{"compound": "CuZn(110) on SrHfO3(001) (orthorhombic perovskite structure)", "method": "ML-r²SCAN+rVV10 with HSE06 band edges", "electron barrier [eV]": 2.2}
{"compound": "PbO(001) (litharge type)–Cr(110) interface", "method": "ML-r²SCAN+rVV10 with HSE06 band edges", "electron barrier [eV]": 0.5}
{"compound": "Zn(0001) on AlN(11−20) (wurtzite structure)", "method": "ML-r²SCAN+rVV10 with HSE06 band edges", "electron barrier [eV]": 2.6}
{"compound": "MgGa2O4(001) (spinel type)–Cd(0001) interface", "method": "ML-r²SCAN+rVV10 with HSE06 band edges", "electron barrier [eV]": 1.2}
{"compound": "Fe(110) on Y2SiO5(001) (X2 oxyorthosilicate structure)", "method": "ML-r²SCAN+rVV10 with HSE06 band edges", "electron barrier [eV]": 2.9}
{"compound": "Pt(111) on KCl(001) (rock salt structure)", "method": "ML-r²SCAN+rVV10 with HSE06 band edges", "electron barrier [eV]": 3.7}
{"compound": "Ir(001) on NaCl(001) (rock salt structure)", "method": "ML-r²SCAN+rVV10 with HSE06 band edges", "electron barrier [eV]": 3.2}
{"compound": "Hf-terminated SrHfO3(101) (orthorhombic perovskite type)–Sb(0001) interface", "method": "ML-r²SCAN+rVV10 with HSE06 band edges", "electron barrier [eV]": 3.4}